ML-r2SCAN predicts that NiRh2Cu6 (space group P4bm) has a crystal binding energy relative to isolated atoms of 4.28 eV per atom.
ML-r2SCAN gives SrSc2Ga2NiGe2 (space group No. 63) a crystal binding energy relative to isolated atoms of 4.17 eV per atom.
ML-r2SCAN gives NiAl2O4 (space group No. 74) a crystal binding energy relative to isolated atoms of 5.96 eV per atom.
ML-r²SCAN+rVV10 predicts that N6H6BIO2 (space group No. 2) has a crystal binding energy relative to isolated atoms of 3.98 eV per atom.
ML-r2SCAN gives HfNb2Al3InPd15 (space group P4/mmm) a crystal binding energy relative to isolated atoms of 4.91 eV per atom.
ML-r2SCAN predicts that TiCuNi (space group No. 187) has a crystal binding energy relative to isolated atoms of 4.63 eV per atom.
ML-r2SCAN gives Zr3Zn3N (space group No. 227) a crystal binding energy relative to isolated atoms of 4.65 eV per atom.
ML-r2SCAN predicts that Zr2PbAu (space group No. 99) has a crystal binding energy relative to isolated atoms of 4.74 eV per atom.